Properties predicted by machine learning for real and hypothetical materials:

In2Si2O7(110) grown on PrOI(001) was studied in ML-r²SCAN+rVV10 (remark: this method failed a lab check), where its ideal work of separation equals 0.29 J m⁻².
Within ML-r²SCAN, the (10-11) surface plane of V16Ti7ZrO56 (space group R-3) (from the bulk band edges) is found to have an E_vac − E_VBM of 8.87 eV.
BiSiS4 (space group P21212) was studied in ML-r²SCAN, where its formation energy from the elements equals -0.50 eV atom⁻¹.
Within ML-r²SCAN+D3, amorphous Ge29Te28S23Sb20 (remark: a learned potential made the glass) is found to have an estimated E_gap (excl. tail states) of 1.17 eV.
SnAuKS3 (space group C2/m) was studied in ML-r²SCAN+rVV10, where its hole effective mass equals 0.91 m0.
VLi4I6F (space group Cm) was studied in ML-r²SCAN+U, where its B0 equals 14.9 GPa.
Within ML-r²SCAN, amorphous SiO2-Al2O3-Ta2O5 (22.8 mol% Al2O3 and 11.4 mol% Ta2O5, balance SiO2) (remark: a learned potential made the glass) is found to have a low-frequency dielectric constant of 6.20.
Within ML-HSE06, on the structure from r²SCAN, BeV2Si4As8 (space group Imm2) is found to have a high-frequency dielectric constant (HSE06) of 12.3.
Nb2PoO6 (space group C2/c) was studied in ML-HSE06 (remark: without LO-TO splitting), where its ω_max(Γ) equals 856 cm-1.
Ga2AgLiO4 (space group P63/mmc) was studied in ML-r²SCAN, where its static dielectric constant ε0 equals 11.3.
Within ML-r²SCAN, Ti3O4(SO4)2 (space group Cccm) (at 300 K) is found to have an isotopically pure lattice thermal conductivity of 2.37 W m-1 K-1.
Within ML-r²SCAN, amorphous Co35Fe22B33Ta10 (remark: a learned potential made the glass; the modulus is about 15% above a fully relaxed glass's) is found to have a modulus of elasticity in tension of 215 GPa.
Within ML-r²SCAN, CdHo4SiS8 (space group P63) (remark: without LO-TO splitting) is found to have an ω_max(Γ) of 509 cm-1.
monolayer MoSi2N4 contacted by Ag(110) was studied in ML-r²SCAN+rVV10, where its ideal work of separation (unrelaxed) equals 0.43 J m⁻².
CuCo3Hf8 (space group C222) was studied in ML-r²SCAN, where its formation energy from the elements equals -0.14 eV atom⁻¹.
C18H6F10 (space group P-1) was studied in ML-HSE06, where its estimated band gap equals 3.85 eV.
As vacancy in As2S3 (space group P21/c) (in the growth that favours it most) was studied in ML-r²SCAN+rVV10 with HSE06 band edges (remark: further charges may be stable), where its formation energy ΔEf with the Fermi level at the center of the bandgap equals 1.20 eV.
Within ML-r²SCAN+rVV10 with HSE06 band edges, a LaLuO3(100)/ZrCl2(0001) junction is found to have a valence-band offset (LaLuO3 minus ZrCl2) of -1.77 eV.
KTaS3 (space group Pnma) was studied in ML-HSE06, where its estimated band gap equals 1.52 eV.
Within ML-r²SCAN+rVV10 with HSE06 band edges, a Tb(10-10)/rhombohedral LaAlO3(10-14) stack, fit 2 (remark: this method failed a lab check; 4f levels left out) is found to have an n-type SBH of 0.74 eV.
Hf6Mn21N26 (space group R-3m) was studied in ML-r²SCAN, where its estimated band gap equals 0.00 eV.
amorphous Ta2O5-Nb2O5-SiO2 (37.7 mol% Nb2O5 and 24.6 mol% SiO2, balance Ta2O5) was studied in ML-r²SCAN (remark: a learned potential made the glass), where its low-frequency dielectric constant equals 17.1.
Within ML-r²SCAN, Ti3Hf4Ba7N14 (space group Aem2) is found to have a B0 of 102 GPa.
Within ML-r²SCAN+rVV10, amorphous Hf0.43Al0.36La0.21O0.91N0.54 (remark: a learned potential made the glass) is found to have a formation energy E_f of -2.78 eV atom⁻¹.